In2Nb3Ti12Sc3C14 (No. 1) / ML-r²SCAN / T_Debye: 667 K
schuetteite (basic mercuric sulfate) (No. 144) / ML-r²SCAN / predicted direct gap Eg,dir with spin-orbit coupling included: 1.27 eV